R-3m KPrO2(10-14) on Ama2 Sr2GeSe4(010); ML-r2SCAN+rVV10 (remark: this method failed a lab check); work of interfacial separation: 0.61 J/m²